A fitted model's guesses for real and hypothetical materials

At the ML-hybrid DFT (HSE06) level, the (010) surface of NiZr2O5 in Cmmm (from the bulk band edges) shows an ionization energy of 7.65 eV. According to ML-DFT (r2SCAN), the (0001) surface of Rb$_{2}$TlGa$_{3}$F$_{12}$ in No. 166 (from the bulk band edges) has an ionization energy of 6.08 eV. At the ML-r2SCAN+rVV10 with HSE06 band edges level, the Au(111)/WSSe monolayer (S side down) contact (remark: this method failed a lab check) shows an electron barrier of 0.62 eV. At the ML-DFT (r2SCAN) level, Li$_{4}$TiSe$_{4}$ in No. 121 (remark: without LO-TO splitting) shows a highest zone-center phonon frequency of 412 cm-1. At the ML-hybrid DFT (HSE06) level, the (10$\bar{2}$) surface of Sn$_{2}$CrF$_{7}$ in No. 14 (from the bulk band edges) shows an ionization energy of 7.23 eV. According to ML-HSE06+SOC, the interface of Al$_{0.875}$In$_{0.125}$As with MgSe$_{0.6875}$S$_{0.3125}$, pseudomorphic on InP(001) (remark: this method failed a lab check) has an electron barrier from the first layer into the second of 0.15 eV. According to ML-DFT (r2SCAN), the V$_{\mathrm{Mn}}^{0}$ defect in Mn$_{6}$BeZn$_{2}$Cd$_{3}$S$_{12}$ in No. 60 (at the Mn-rich extreme) has a formation energy of 3.21 eV. According to ML-r2SCAN with HSE06 band edges, TiOs on SiGe(110) (remark: this method failed a lab check) has an electron barrier of 0.54 eV. According to ML-r2SCAN+rVV10 with HSE06 band edges, the Sn(101)/SnSe monolayer contact (remark: this method failed a lab check) has an electron barrier of 0.74 eV. At the ML-r2SCAN+rVV10 level, the CoSi$_{2}$(111)/Bi$_{2}$Te$_{3}$ monolayer contact shows a unrelaxed work of separation of 0.63 J/m². At the ML-r2SCAN+rVV10 level, K3Nb2Tl3Se4S4 in Pbcm shows a shear modulus of 8.8 GPa. At the ML-r2SCAN with HSE06 band edges level, a Mo$_{2}$C contact on GaN(10$\bar{1}$0) (remark: this method failed a lab check) shows an electron barrier of 0.89 eV. According to ML-DFT (r2SCAN), ScIrZnMg in R-3m has a plasma frequency of 4.69 eV. At the ML-r2SCAN+rVV10 with HSE06 band edges level, the Hf(0001)/MoSe$_{2}$ monolayer contact (remark: this method failed a lab check) shows an electron barrier of 0.76 eV. According to ML-DFT (r2SCAN), PdSb on amorphous ZrO2 (remark: a learned potential made the glass) has a unrelaxed work of separation of 0.20 J/m². At the ML-hybrid DFT (HSE06) level, a-Al$_{2}$O$_{3}$-GeO$_{2}$-TiO$_{2}$ (47.1 mol% GeO$_{2}$ and 5.9 mol% TiO$_{2}$, balance Al$_{2}$O$_{3}$) (remark: a learned potential made the glass) shows a predicted gap with tail states of 4.81 eV.